crystal & method & interfacial energy γ [J m-2] \\
\hline
TiP on Ga2AsSb(001) & ML-r²SCAN & 1.3 \\
LaCu2 on AlGaN2(10-10) & ML-r²SCAN & 0.2 \\
Hf3Si2/GaN(000-1) & ML-r²SCAN & 0.0 \\
ZrAl3/BP(110) & ML-r²SCAN & 1.7 \\
Ta3Sn on Si(111), with segregated Be & ML-r²SCAN & 0.5 \\
ZrGe/InGaP2(110) & ML-r²SCAN & 0.3 \\
YPd3/AlSb(110) & ML-r²SCAN & 0.0 \\
MoB on 3C-SiC(001) & ML-r²SCAN & 2.2 \\
VH2/CdTe(001) & ML-r²SCAN & 1.1 \\
PtSn2/GaN(10-10) & ML-r²SCAN & 1.5 \\
V3Sn on InAlP2(001) & ML-r²SCAN & 0.1 \\
V/3C-SiC(110) & ML-r²SCAN & 1.0 \\
FeNi3/AlGaN2(10-10) & ML-r²SCAN & 2.7 \\
TiAl/Si(001), with segregated In & ML-r²SCAN & 0.6 \\
CaAg/AlGaAs2(001) & ML-r²SCAN & -1.0 \\
V3Si/CdS(0001) & ML-r²SCAN & 0.2 \\
CrGe/ZnTe(110) & ML-r²SCAN & 1.5 \\
Pt5Ga3/GaN(10-10) & ML-r²SCAN & 1.1 \\
V3Pt/AlSb(001) & ML-r²SCAN & 0.9 \\
PtZn/GaN(0001) & ML-r²SCAN & 1.4 \\
Ti3Rh5/AlP(001) & ML-r²SCAN & 0.8 \\
Ti3Ir/AlGaN2(000-1) & ML-r²SCAN & -1.0 \\
ScCu2Ga/SiGe(001) & ML-r²SCAN & 0.2 \\
RhGa/GaP(110) & ML-r²SCAN & 1.0 \\